{"formula": "amorphous silicon-tellurium-sulfur (8 at.% Si, 12 at.% Te and 80 at.% S)", "xc": "ML-r²SCAN+D3", "remark": "a learned potential made the glass", "energy of formation (E_form) [eV/atom]": -0.07}
{"formula": "a-(Al0.69La0.31)2O3", "xc": "ML-r²SCAN", "remark": "a learned potential made the glass", "energy of formation (E_form) [eV/atom]": -3.32}
{"formula": "amorphous germanium-silicon-tellurium (28 at.% Ge, 12 at.% Si and 60 at.% Te)", "xc": "ML-r²SCAN+D3", "remark": "a learned potential made the glass", "energy of formation (E_form) [eV/atom]": 0.06}
{"formula": "a-Al-Si-Y-O (cation ratio Al:Si:Y = 50:40:10)", "xc": "ML-r²SCAN", "remark": "a learned potential made the glass", "energy of formation (E_form) [eV/atom]": -3.10}